Approximate values from a learned model for materials that may not exist (not simulated directly).

[ML-r2SCAN meta-GGA] BaCuInSn₂ (Imm2, no. 44): cohesive energy with spin-orbit coupling = 3.28 eV/atom
[ML-r2SCAN meta-GGA] Rh₆WPa (Amm2, no. 38): density = 14.1 g/cm³
[ML-r²SCAN + SOC] Rb5ZrS6 (C2/m): valence spin splitting coefficient α = 0.0000 eV Å
[ML-r2SCAN meta-GGA] TiPd₆Ge₆ (P6/mmm, no. 191): reflectance (633 nm) = 58.2 %